Estimates for ideal, clean interfaces

With ML-estimated r2SCAN+rVV10, we obtain for Tl(0001)/Li-ended LiAlO₂(101) (γ-LiAlO2 type) (remark: this method failed a lab check: a work of adhesion's change between two substrates) an ideal work of separation of 0.37 J/m2.

Calculations on Cmcm YGe(111) on Fm-3m TiN(100) with ML-estimated r2SCAN+rVV10 yield an ideal work of separation of 1.13 J/m2.

With ML-estimated r2SCAN+rVV10, we obtain for fcc Cu(111) on tetragonal Ta₂Ni(110) an ideal work of separation of 4.61 J/m2.

With ML-estimated r2SCAN+rVV10, we obtain for tetragonal Ti₅Si₄(101) on scheelite-type CaZnF₄(101) (remark: this method failed a lab check: work of separation) an ideal work of separation of 1.64 J/m2.